40.8Ta₂O₅–29.6SiO₂–29.6HfO₂ glass (mol%) by ML-r2SCAN+rVV10 (remark: a learned potential made the glass) → energy of formation from the elements -3.1 eV per atom
Si₅₁As₁₆Se₃₃ glass by ML-r2SCAN+rVV10 (remark: a learned potential made the glass) → energy of formation from the elements -0.1 eV per atom
Ge₁₆As₂₁In₆S₅₇ glass by ML-r2SCAN+rVV10 (remark: a learned potential made the glass) → energy of formation from the elements -0.2 eV per atom
P₇Se₉₃ glass by ML-r2SCAN+rVV10 (remark: a learned potential made the glass) → energy of formation from the elements 0.1 eV per atom
91.9HfO₂–4.9Ga₂O₃–3.2Nb₂O₅ glass (mol%) by ML-r2SCAN+rVV10 (remark: a learned potential made the glass) → energy of formation from the elements -3.5 eV per atom
Mo₅₂N₂₃W₂₅ glass by ML-r²SCAN (remark: a learned potential made the glass) → energy of formation from the elements 0.1 eV per atom
Ta₂₉Te₇₁ glass by ML-r2SCAN+rVV10 (remark: a learned potential made the glass) → energy of formation from the elements -0.2 eV per atom
Al₂₇In₅₃S₂₀ glass by ML-r2SCAN+rVV10 (remark: a learned potential made the glass) → energy of formation from the elements -0.3 eV per atom
39.9Ta₂O₅–49ZrO₂–11.2BaO glass (mol%) by ML-r2SCAN+rVV10 (remark: a learned potential made the glass) → energy of formation from the elements -3.3 eV per atom
Si₅₉N₃₁Fe₁₀ glass (2.525 g/cc) by ML-r2SCAN+rVV10 (remark: a learned potential made the glass) → energy of formation from the elements -0.4 eV per atom
Si₃₂Ta₁₃Te₅₅ glass by ML-r2SCAN+rVV10 (remark: a learned potential made the glass) → energy of formation from the elements -0.1 eV per atom
38.9ZnO–27HfO₂–25.9SiO₂–8.1Ga₂O₃ glass (mol%) by ML-r2SCAN+rVV10 (remark: a learned potential made the glass) → energy of formation from the elements -2.6 eV per atom
26.6In₂O₃–45.6SrO–27.8WO₃ glass (mol%) by ML-r2SCAN+rVV10 (remark: a learned potential made the glass) → energy of formation from the elements -2.4 eV per atom
71.6Ta₂O₅–11.9Sc₂O₃–16.5HfO₂ glass (mol%) by ML-r2SCAN+rVV10 (remark: a learned potential made the glass) → energy of formation from the elements -3.2 eV per atom
La₀.₈₂Y₀.₁₈O₁.₀₁₈N₀.₃₂₁ glass by ML-r2SCAN+rVV10 (remark: a learned potential made the glass) → energy of formation from the elements -3.1 eV per atom
35.4Nb₂O₅–18.5La₂O₃–27.7SiO₂–18.5TiO₂ glass (mol%) by ML-r2SCAN+rVV10 (remark: a learned potential made the glass) → energy of formation from the elements -3.2 eV per atom
Si₀.₅₃Ge₀.₄₇O₀.₇₆₂N₀.₈₂₅ glass by ML-r2SCAN+rVV10 (remark: a learned potential made the glass) → energy of formation from the elements -1.4 eV per atom
Ge₂₉Si₂₆Zn₂₂Te₂₃ glass by ML-r2SCAN+rVV10 (remark: a learned potential made the glass) → energy of formation from the elements 0.0 eV per atom
70.4SiO₂–23.5P₂O₅–6.2WO₃ glass (mol%) by ML-r2SCAN+rVV10 (remark: a learned potential made the glass) → energy of formation from the elements -2.6 eV per atom
65.8HfO₂–18.8Ta₂O₅–10.1Y₂O₃–5.4La₂O₃ glass (mol%) by ML-r2SCAN+rVV10 (remark: a learned potential made the glass) → energy of formation from the elements -3.6 eV per atom
amorphous Al71Nb18C11 oxide by ML-r2SCAN+rVV10 (remark: a learned potential made the glass) → energy of formation from the elements -3.0 eV per atom
Sb₂₂Ge₁₄Te₅₃Se₁₁ glass by ML-r2SCAN+rVV10 (remark: a learned potential made the glass) → energy of formation from the elements 0.0 eV per atom
42Bi₂O₃–31Al₂O₃–27La₂O₃ glass (mol%) by ML-r2SCAN+rVV10 (remark: a learned potential made the glass) → energy of formation from the elements -2.6 eV per atom
amorphous Zr33H25N31Sc11 at 1.649 g/cm³ by ML-r2SCAN+rVV10 (remark: a learned potential made the glass) → energy of formation from the elements -1.4 eV per atom
Ga₁₄Sb₂₈Te₅₃Se₅ glass by ML-r2SCAN+rVV10 (remark: a learned potential made the glass) → energy of formation from the elements -0.1 eV per atom
non-crystalline Co₅₄B₁₉Nb₂₇ by ML-r²SCAN (remark: a learned potential made the glass) → energy of formation from the elements -0.1 eV per atom
amorphous Zr64H25Cu11 at 2.288 g/cm³ by ML-r2SCAN+rVV10 (remark: a learned potential made the glass) → energy of formation from the elements -0.2 eV per atom
As₄₆Te₅₂Se₂ glass by ML-r2SCAN+rVV10 (remark: a learned potential made the glass) → energy of formation from the elements 0.1 eV per atom
Si₀.₈₄Al₀.₀₉B₀.₀₇O₁.₃₉₆N₀.₃₄₉ glass by ML-r2SCAN+rVV10 (remark: a learned potential made the glass) → energy of formation from the elements -2.5 eV per atom
amorphous B52Ni39Mg9 oxide by ML-r2SCAN+rVV10 (remark: a learned potential made the glass) → energy of formation from the elements -2.3 eV per atom
75TiO₂–13.8Bi₂O₃–11.2La₂O₃ glass (mol%) by ML-r2SCAN+rVV10 (remark: a learned potential made the glass) → energy of formation from the elements -3.1 eV per atom
Ge₄₅Te₂₃Se₃₂ glass by ML-r2SCAN+rVV10 (remark: a learned potential made the glass) → energy of formation from the elements -0.1 eV per atom